Machine-learning estimates for materials that may not exist (not simulated directly)

Task: estimate the ML-r²SCAN result for Al3Fe3Pt2 (Cm).
Answer: saturation magnetic polarisation Js 0.797 T

Q: What does ML-r²SCAN give for Mg2O6VW (Fm-3m)?
A: The saturation magnetic polarisation Js is 0.066 T.